CaRh₂B₂ (space group I4/mmm); ML-DFT-r2SCAN; plasma frequency 2.61 eV
Ge₈Te₇O (space group R3m), v_Ge defect, at the allowed chemical potentials that minimize its formation energy; ML-r2SCAN+rVV10 with HSE06 band edges (remark: further charges may be stable); formation energy with Fermi level in mid gap -0.49 eV
Cs2ZnRh3F12 (space group R-3m); ML-r2SCAN+U; predicted band gap 0.00 eV
PbSbO(BO₃) (space group C2/m); ML-DFT-r2SCAN; hole mass 1.59 m_e
Pd2Zn (space group Cm); ML-DFT-r2SCAN; shear modulus 51 GPa
Lu₂In₇Au₇O₂₄ (space group P1̄); ML-DFT-r2SCAN; mean lattice thermal conductivity with one isotope of each element at 300 K by the Boltzmann equation in r2SCAN 5.2 W/(m K)
Cd₂AgAl(111) slab (space group F4̄3m); ML-RPBE; adsorption energy of O by RPBE -0.30 eV
Cs₂K₂GeO₄(100) slab (space group P1̄); ML-DFT-r2SCAN; surface energy 0.31 J/m2